A fitted model's guesses for possibly hypothetical materials (not first-principles results)

Q: What does ML-r²SCAN+U give for Gd₂HgO₄ in No. 164 (T/K = 300)?
A: The κ_lat without phonon-isotope scattering is 6.4 W m⁻¹ K⁻¹.

Q: What does ML-DFT (r2SCAN) give for LiAgZnSiO₄ in No. 14 (T/K = 300)?
A: The κ_lat without phonon-isotope scattering is 2.53 W m⁻¹ K⁻¹.

Task: estimate the ML-DFT (r2SCAN) result for C₁₈H₁₅BrO₃ in No. 4 (T/K = 300).
Answer: κ_lat without phonon-isotope scattering 1.20 W m⁻¹ K⁻¹

Q: What does ML-DFT (r2SCAN) give for Th3P4-type Th₃Sb₄ (T/K = 300)?
A: The κ_lat without phonon-isotope scattering is 2.93 W m⁻¹ K⁻¹.